These calculated values have been blurred a little, so none is exact.

We report the approximate hybrid DFT (HSE06) metastable double acceptor level (1-/2-) below Ec for the carbon–hafnium complex (CSi–HfSi) in α-quartz SiO2 (P3_221, no. 154) (remark: C_Si–Hf_Si(-2) can rearrange into a lower defect; C_Si–Hf_Si(-2) has rearranged away from the named sites; the host may rearrange around C_Si–Hf_Si(-2); C_Si–Hf_Si can rearrange into a lower defect) as 1.16 eV.
Approximate DFT (r2SCAN) E(Ga site, 5th atomic layer of GaN) − E(main interface site) for Fe_Ga or Fe_In at the In0.25Ga0.75N/GaN(0001) interface (incorporated dose: 2.85x10^14 at/cm2) (remark: a nearly equal site gives another shift): 0.15 eV.
For C migration by the interstitial mechanism in Y2O3 (Ia-3, bixbyite, charge -2), the upper bound for the barrier height of long-range 3-D migration at the approximate DFT (r2SCAN) level of theory is 1.53 eV.
For a germanium–silicon divacancy (VGe–VSi) in zinc-blende SiGe (F-43m, no. 216, ordered alloy phase) (remark: v_Ge–v_Si(0) can rearrange into a lower defect; v_Ge–v_Si can rearrange into a lower defect), the approximate DFT (r2SCAN) acceptor level (0/1-) above Ev is 0.59 eV.
For the nitrogen–lithium complex (N_O–Li_i) in β-Ga2O3 (C2/m, no. 12), the donor level (1+/0) above Ev expected from approximate hybrid DFT (HSE06) is 1.88 eV.
Going by approximate r2SCAN with HSE06 band edges, the hole barrier height for PtAl2 on AlGaN2(000-1) (remark: this method failed its lab check) should be 2.14 eV.
Going by approximate DFT (r2SCAN), the ΔG_seg at grain boundaries for hydrogen in tungsten at 700 K should be -1.2 eV.
The approximate hybrid DFT (HSE06) data give the transition level (2+/1-) below Ec for the nitrogen–sodium complex (NO–NaZn) in wurtzite ZnO as 1.8 eV.
The value we adopt for the approximate DFT (r2SCAN) double acceptor level (1-/2-) above Ev of a substitutional silicon impurity at the aluminum site (SiAl) in corundum (Al2O3) (remark: some electrons of Si_Al(-2) may be the host's own) is about 6.5 eV.
Density functional theory with approximate hybrid DFT (HSE06) puts the pair binding energy (energy cost of separating the pair) for neutral defects for Al on Ga's site next to interstitial Ga in β-Ga2O3 (C2/m) at about 0.11 eV.
For the amorphous Ba0.8Si0.2O1.2/GaN heterojunction (remark: a learned potential made the glass; this method failed a lab check: barrier for electrons), we find the approximate r2SCAN with hybrid band edges conduction band offset ΔEc (positive if lower in GaN) to be about 1.16 eV.
What does approximate hybrid DFT (HSE06) give for the metastable acceptor level (0/1-) below Ec of N on O's site next to Ti on Hf's site in HfO2 (Pca21)? about 3.98 eV.
For the titanium–vacancy complex (TiZr–VZr) in monoclinic ZrO2 (remark: the host may rearrange around Ti_Zr–v_Zr(0); the host may rearrange around Ti_Zr–v_Zr(-2); Ti_Zr–v_Zr can rearrange into a lower defect), we find the approximate hybrid DFT (HSE06) transition level (0/2-) below Ec to be 3.17 eV.
For a system consisting of I4/mmm Sr2TiO4(001) on I-43d Th3P4(100), the approximate r2SCAN+rVV10 with HSE06 band edges valence band offset ΔEv (positive if lower in Th3P4) is -3.15 eV.
For reference, the approximate r2SCAN+rVV10 W_sep for a film of F-43m ScPdSb(110) on F-43m SiC(110) is about 2.2 J/m2.
